Surrogate-model predictions

We ran estimated HSE06 on the complex formed by C replacing O and Cl replacing O in bixbyite indium sesquioxide (remark: shallow levels aren't counted) and found that its (5+/3+) thermodynamic transition level above the valence band edge is 1.88 eV. When Ca on Ga's site next to Zr on Ga's site in zinc-blende GaAs in F-43m is calculated with ML-predicted HSE06, the binding energy Eb (energy cost of separating the pair) for neutral pair from neutral constituents is 1.65 eV. When the complex formed by Cl replacing Si and vanadium replacing Si in 4H-silicon carbide is calculated with surrogate HSE06, the binding energy Eb (energy cost of separating the pair) for Fermi level at the valence band maximum is -0.92 eV. We ran estimated r2SCAN on P migration by the vacancy mechanism in HfO2 in P21/c (monoclinic, on O's site, paired with a vacancy of O, charge -1) and found that its migration barrier is 3.22 eV. When the complex formed by Mg replacing Zr and Sb replacing Zr in monoclinic zirconium oxide in P21/c is calculated with surrogate HSE06 (remark: shallow levels aren't counted), the (−/3−) thermodynamic transition level above the valence band edge is 3.89 eV. When P diffusing interstitially in zinc(II) oxide (charge state -1) is calculated with surrogate HSE06, the migration barrier is 1.2 eV. When the complex formed by Hf replacing Al and Zr replacing Al in theta-aluminium oxide in C2/m is calculated with ML-predicted HSE06, the binding energy Eb (energy cost of separating the pair) for (Hf_Al-Zr_Al)²⁺ from Hf_Al⁺ + Zr_Al⁺ is -0.43 eV. We ran ML-estimated HSE06 on the complex formed by O replacing N and Li in an interstitial position in gallium(III) nitride and found that its binding energy Eb (energy cost of separating the pair) for Fermi level in the middle of the gap is -0.55 eV. When the complex formed by a substitutional W impurity and Co in an interstitial position in diamond (carbon) is calculated with ML-HSE06, the binding energy Eb (energy cost of separating the pair) for (W_C-Co_i)⁰ from W_C⁰ + Co_i⁰ is 2.36 eV. We ran ML-estimated HSE06 on the complex formed by C replacing O and Li replacing Y in cubic yttrium(III) oxide in Ia-3 (remark: shallow levels aren't counted) and found that its (0/−) thermodynamic transition level below the conduction band edge is 1.67 eV. When In on Al's site next to O on N's site in wurtzite AlN in P63mc is calculated with ML-estimated HSE06, the binding energy Eb (energy cost of separating the pair) for (In_Al-O_N)⁻ from In_Al⁰ + O_N⁻ is 1.22 eV. When the complex formed by Ca replacing Si and Be in an interstitial position in α-quartz silicon dioxide is calculated with estimated HSE06, the binding energy Eb (energy cost of separating the pair) for (Ca_Si-Be_i)⁺ from Ca_Si⁻ + Be_i²⁺ is 3.98 eV. We ran estimated HSE06 on the complex formed by C replacing O and Cd replacing Ge in argutite (germanium oxide) and found that its binding energy Eb (energy cost of separating the pair) for (C_O-Cd_Ge)⁴⁺ from C_O⁴⁺ + Cd_Ge⁰ is 4.92 eV. We ran ML-estimated HSE06 on the complex formed by In replacing Si and Y replacing Si in β-silicon nitride (remark: shallow levels aren't counted) and found that its (0/−) thermodynamic transition level below the conduction band edge is 5.03 eV. We ran ML-estimated HSE06 on Al on W's site next to interstitial N in 2H-WS2 in P63/mmc and found that its binding energy Eb (energy cost of separating the pair) for neutral pair from neutral constituents is 1.88 eV. We ran ML-estimated HSE06 on the complex formed by C replacing Si and Fe replacing Hf in hafnon (hafnium orthosilicate) (remark: shallow levels aren't counted) and found that its (−/2−) thermodynamic transition level above the valence band edge is 4.21 eV. We ran ML-estimated HSE06 on interstitial Be next to interstitial N in 2H-WSe2 in P63/mmc (remark: shallow levels aren't counted) and found that its (+/0) thermodynamic transition level above the valence band edge is 1.29 eV. We ran ML-r2SCAN on Fe diffusing interstitially in titania in P42/mnm (rutile, charge state 0) and found that its migration barrier is 0.74 eV. When the complex formed by Na replacing In and an O monovacancy in IGZO in P2/m (chemically ordered alloy) is calculated with surrogate HSE06, the binding energy Eb (energy cost of separating the pair) for neutral pair from neutral constituents is 5.25 eV. When the complex formed by Mg replacing Al and Zr replacing Al in aluminum arsenide is calculated with estimated HSE06, the binding energy Eb (energy cost of separating the pair) for Fermi level at the conduction band minimum is 0.04 eV. We ran ML-HSE06 on W on Mo's site next to interstitial F in 2H-MoS2 in P63/mmc and found that its binding energy Eb (energy cost of separating the pair) for neutral pair from neutral constituents is -0.1 eV. We ran ML-estimated HSE06 on the complex formed by C replacing O and Co in an interstitial position in beta-gallia in C2/m and found that its binding energy Eb (energy cost of separating the pair) for neutral pair from neutral constituents is 1.77 eV. We ran ML-predicted r2SCAN on W diffusing interstitially in scandium(III) oxide in Ia-3 (bixbyite, charge state +2) and found that its migration barrier is 2.35 eV. We ran ML-predicted HSE06 on Te on Si's site next to interstitial Fe in diamond cubic Si in Fd-3m (remark: shallow levels aren't counted) and found that its (+/0) thermodynamic transition level above the valence band edge is 0.89 eV.